Estimated by a model fitted to DFT

hexagonal gallium mononitride, (Ba_Ga + W_Ga) complex by surrogate DFT-HSE06 -> binding energy (positive means attraction) for Ba_Ga[-] + W_Ga[+] → (Ba_Ga-W_Ga)[0] 0.7 eV
HfO2 [Pca21], Ta on Hf's site next to W on Hf's site by ML-DFT-HSE06 -> binding energy (positive means attraction) for neutral pair from neutral constituents 0.24 eV
4H-carborundum, (Be_i + O_i) complex by estimated DFT-HSE06 -> binding energy (positive means attraction) for Be_i[0] + O_i[2-] → (Be_i-O_i)[2-] 0.86 eV
θ-aluminum(III) oxide, (Be_Al + N_O) complex by surrogate DFT-HSE06 -> binding energy (positive means attraction) for Be_Al[0] + N_O[+] → (Be_Al-N_O)[+] 1.62 eV
wurtzite aluminium nitride [P63mc, No. 186], (As_N + Ti_Al) complex by ML-DFT-HSE06 -> binding energy (positive means attraction) for Fermi energy at the conduction band edge 0.68 eV